Task: estimate the ML-DD-RSH-CAM result for the point defect Vac_As in triclinic ordered Mg0.25Hg0.75As4 [P-1, #2] (remark: further charges may be stable).
Answer: transition level above valence band (+1/0) 0.36 eV

Q: What does ML-r²SCANh give for LaGaO3 [P63cm]?
A: The electronic permittivity is 3.84.

Q: What does ML-r²SCAN with HSE06's shift give for a-Bi0.49Al0.28Zr0.23O0.725N0.593 (remark: a learned potential made the glass; this method failed a lab check)?
A: The estimated Tauc gap is 2.63 eV.

Task: estimate the ML-PBE0 result for orthorhombic SrPb2O3 [Immm, #71].
Answer: static dielectric constant 24.6

Task: estimate the ML-r2SCAN result for a crystalline IrW electrode on amorphous HfO2 (remark: a learned potential made the glass; this method failed a lab check).
Answer: effective work function 4.45 eV

Q: What does ML-r2SCAN give for Sc4CuAg3 [P4/mmm]?
A: The plasma frequency is 4.96 eV.

Q: What does ML-r2SCAN give for the point defect Vac_Mn (q = 0) in cubic Au3MnAl4 [Im-3m, #229] (Mn-rich regime)?
A: The formation energy is 0.37 eV.

Task: estimate the ML-HSE06 result for the (100) surface plane of orthorhombic Sr8Ce3HfMg4S20 [Cmc2_1, #36] (from the bulk band edges).
Answer: ionization potential 5.60 eV